Surrogate-model predictions

ML-DFT-HSE06 run on wurtzite aluminium nitride, Fe substitutional on Al adjacent to a Ge substitutional on Al (remark: shallow levels aren't counted) finished: transition level above valence band (0/-2) = 5.11 eV
estimated DFT-HSE06 run on monoclinic HfO2 in P21/c, interstitial Be next to interstitial N (remark: shallow levels aren't counted) finished: transition level above valence band (+1/-1) = 3.1 eV
ML-predicted DFT-HSE06 run on alpha-aluminum(III) oxide in R-3c, Be substitutional on Al adjacent to a Sn substitutional on Al finished: binding energy (positive if they attract) (Be_Al(+1) + Sn_Al(+1) → Be_Al–Sn_Al(+2)) = -0.06 eV
estimated DFT-HSE06 run on zinc blende indium monophosphide in F-43m, As substitutional on In adjacent to a N substitutional on P finished: binding energy (positive if they attract) (As_In(0) + N_P(0) → As_In–N_P(0)) = 0.62 eV
surrogate DFT-HSE06 run on HfZrO4 in Pc, K on Zr's site next to La on Hf's site, an ordered alloy (remark: shallow levels aren't counted) finished: transition level below conduction band (+1/0) = 4.93 eV
estimated DFT-r2SCAN run on β-trisilicon tetranitride, interstitial Re diffusion, q = +1 finished: migration barrier = 0.83 eV
surrogate DFT-HSE06 run on 4H-SiC in P63mc, Sc on C's site next to interstitial O (remark: shallow levels aren't counted) finished: transition level above valence band (+2/+1) = 0.59 eV
ML-estimated DFT-HSE06 run on beta-gallium sesquioxide, Al substitutional on Ga adjacent to Cl in an interstitial position finished: binding energy (positive if they attract) (Al_Ga(0) + Cl_i(0) → Al_Ga–Cl_i(0)) = 0.15 eV
ML-predicted DFT-HSE06 run on diamond (carbon), substitutional Mg adjacent to vanadium in an interstitial position finished: binding energy (positive if they attract) (Mg_C(0) + vanadium_i(+2) → Mg_C–vanadium_i(+2)) = 3.91 eV
surrogate DFT-HSE06 run on alpha-quartz silicon(IV) oxide in P3221, Cd substitutional on Si adjacent to a Zr substitutional on Si finished: binding energy (positive if they attract) (Cd_Si(-1) + Zr_Si(0) → Cd_Si–Zr_Si(-1)) = 0.32 eV
estimated DFT-HSE06 run on cubic boron monoarsenide in F-43m, Sc substitutional on B adjacent to a Ti substitutional on B finished: binding energy (positive if they attract) (Sc_B(0) + Ti_B(+1) → Sc_B–Ti_B(+1)) = 0.16 eV
ML-predicted DFT-HSE06 run on hafnon (hafnium(IV) silicate), Be in an interstitial position adjacent to K in an interstitial position (remark: shallow levels aren't counted) finished: transition level above valence band (-2/-3) = 6.95 eV
ML-DFT-HSE06 run on rutile titanium(IV) oxide, interstitial Si diffusion, q = +2 finished: migration barrier = 1.14 eV
ML-estimated DFT-HSE06 run on diamond-cubic germanium, substitutional Si adjacent to N in an interstitial position finished: binding energy (positive if they attract) (Si_Ge(0) + N_i(-1) → Si_Ge–N_i(-1)) = 0.54 eV
ML-DFT-HSE06 run on wurtzite GaN in P63mc, Cd on Ga's site next to interstitial Cu finished: binding energy (positive if they attract) (Cd_Ga(-1) + Cu_i(+1) → Cd_Ga–Cu_i(0)) = 0.81 eV
ML-estimated DFT-HSE06 run on cubic zinc monosulfide, N substitutional on S adjacent to N in an interstitial position (remark: shallow levels aren't counted) finished: transition level above valence band (+1/0) = 0.84 eV